compound & space group & case & theory & remark & result \\
\hline
amorphous Sn57Si43 oxide & - & - & ML-r2SCAN+rVV10 & a learned potential made the glass & Young's modulus 85 GPa \\
amorphous aluminum silicon oxide (Si/(Al+Si) = 0.16) & - & - & ML-r2SCAN meta-GGA & a learned potential made the glass & formation energy -3.08 eV/atom \\
a-Si-Sr-O-N (cation ratio Si:Sr = 71:29, N/(N+O) = 0.29) & - & - & ML-r2SCAN meta-GGA & a learned potential made the glass & formation energy -2.46 eV/atom \\
silica & P3$_{1}$21 & chromium substituting for silicon & ML-r2SCAN with HSE06 band edges & further charges may be stable & transition level above valence band (+1/0) 2.08 eV \\
NiRuTe$_{4}$ & P2/m & - & ML-HSE06 hybrid DFT & - & predicted band gap 0.00 eV \\
amorphous SiO2/HfO2 with an oxide layer of 75% In and 25% Sc & - & - & ML-r2SCAN meta-GGA & a learned potential made the glass; this method failed a lab check; the HfO2 is largely crystalline & threshold shift -0.135 V \\
RbZnAuS$_{2}$ & Cccm & vacant zinc site & ML-r2SCAN+rVV10 with HSE06 band edges & further charges may be stable & transition level above valence band (+1/0) 0.09 eV \\
a-B:H (36 at.% H, mass density 1.771 g cm⁻³) & - & - & ML-r2SCAN+rVV10 & a learned potential made the glass & formation energy 0.08 eV/atom \\
Fe–Co–Si–P metallic glass (65 at.% Fe, 10 at.% Co, 21 at.% Si and 4 at.% P) & - & - & ML-r2SCAN meta-GGA & a learned potential made the glass & formation energy -0.11 eV/atom \\
a-WAlZrO$_{x}$ (W:Al:Zr = 66:27:7) & - & - & ML-r2SCAN+rVV10 & a learned potential made the glass & formation energy -2.49 eV/atom \\
Cu$_{5}$AlO$_{4}$ & P$\bar{1}$ & (0 0 1) slab & ML-r2SCAN meta-GGA & - & surface energy 0.61 J/m² \\
film of Mo$_{3}$V on ZrO$_{2}$ & - & - & ML-r2SCAN meta-GGA & a learned potential made the glass & unrelaxed work of separation 3.04 J/m² \\